Estimates for ideal, clean interfaces

TaSi2 (0001) (P6_422) deposited on YSi2 (11-20) (P6/mmm) was studied in ML-r2SCAN+rVV10, where its work of separation equals 2.68 J/m². Fe4N (100) (Pm-3m) deposited on BaMg2As2 (0001) (P-3m1) was studied in ML-r2SCAN+rVV10 (remark: this method failed a lab check: work of separation), where its work of separation equals 1.91 J/m². Within ML-r2SCAN+rVV10, Pm-3m PrHg(110) on Fm-3m Ag(100) is found to have a work of separation of 1.91 J/m². P-3m1 Ho2O2Se(0001) on Cmcm Ta3N5(110) was studied in ML-r2SCAN+rVV10, where its work of separation equals 1.4 J/m².